Surrogate-model predictions

estimated r2SCAN+rVV10 predicts that TaB2(10-11)/CuAlSe2(101) (remark: this method failed a lab check: work of separation) has a work of separation W_sep of 1.04 J/m².

estimated r2SCAN+rVV10 predicts that RuAl(110) on MoSi2(101) (molybdenum disilicide structure) (remark: this method has passed no lab check, and failed one on pairs that react) has a work of separation W_sep of 4 J/m².

estimated r2SCAN+rVV10 predicts that hexagonal NbN(10-10)/Ti2AlN(0001) has a work of separation W_sep of 4.97 J/m².

estimated r2SCAN+rVV10 gives Nb2C(100)/Mg(10-10) a work of separation W_sep of 2.77 J/m².

estimated r2SCAN+rVV10 gives ThO2(111)/Bi12SiO20(110) a work of separation W_sep of 0.66 J/m².

estimated r2SCAN+rVV10 predicts that Pa(101)/Cu3Au(110) has a work of separation W_sep of 3.88 J/m².

estimated r2SCAN+rVV10 gives P41212 MgAs4(101) on P63mc GaN(11-20) a work of separation W_sep of 1.08 J/m².

estimated r2SCAN+rVV10 predicts that FeSe2(010)/Ag2GeO3(010) has a work of separation W_sep of 1.33 J/m².

estimated r2SCAN+rVV10 gives tetragonal MoO2(100)/MgO2H2(0001) (remark: this method failed a lab check: work of separation) a work of separation W_sep of 0.55 J/m².

estimated r2SCAN+rVV10 gives PtCoO2(0001)/HfB2(0001) a work of separation W_sep of 7.43 J/m².

estimated r2SCAN+rVV10 gives Th(100)/NbFeSb(110) (remark: this method failed a lab check: work of separation) a work of separation W_sep of 3.07 J/m².

estimated r2SCAN+rVV10 gives Cmcm SrSn(010) on P312 SrGeTeO6(0001) (remark: this method failed a lab check: work of separation) a work of separation W_sep of 1.19 J/m².

estimated r2SCAN+rVV10 predicts that Mo5Ge3(101)/NdAlO3(10-14) (remark: this method failed a lab check: work of separation) has a work of separation W_sep of 1.69 J/m².

estimated r2SCAN+rVV10 gives I4/mmm WSi2(110) on Im-3m W(110) a work of separation W_sep of 5.26 J/m².

estimated r2SCAN+rVV10 predicts that GdNbO4(110)/CuRhO2(01-12) has a work of separation W_sep of 1.24 J/m².

estimated r2SCAN+rVV10 predicts that Pnma ZrGe(001) on P63/mmc MoTe2(0001) (remark: this method failed a lab check: work of separation) has a work of separation W_sep of 0.65 J/m².

estimated r2SCAN+rVV10 gives CsCl(110)/TiS3(001) a work of separation W_sep of 0.25 J/m².

estimated r2SCAN+rVV10 predicts that LaZn(110)/Ca2Al2O5(010) (remark: this method failed a lab check: work of separation) has a work of separation W_sep of 1.85 J/m².

estimated r2SCAN+rVV10 predicts that LiZn(100)/TiAlN2(001) [rock salt (100)] has a work of separation W_sep of 2.27 J/m².

estimated r2SCAN+rVV10 predicts that hexagonal GaN(0001)B/AgScO2(0001) has a work of separation W_sep of 2.87 J/m².

estimated r2SCAN+rVV10 predicts that RuO2(110)/cubic C(100) (remark: this method failed a lab check: work of separation) has a work of separation W_sep of 3.33 J/m².

estimated r2SCAN+rVV10 predicts that CoAl(110)/trigonal SiO2(01-11) (remark: this method failed a lab check: work of separation) has a work of separation W_sep of 1.96 J/m².

estimated r2SCAN+rVV10 predicts that Pm-3m PdCu3(110) on Pm-3m NbO(110) has a work of separation W_sep of 2.56 J/m².

estimated r2SCAN+rVV10 gives RhTe(10-11)/NbRh3(100) a work of separation W_sep of 3.42 J/m².